Formula & Method & Remark & Work of separation [J/m²] \\
\hline
I4/mmm Na4OI2(001) on Immm LiC(101) & ML-r²SCAN+rVV10 & this method failed a lab check & 0.21 \\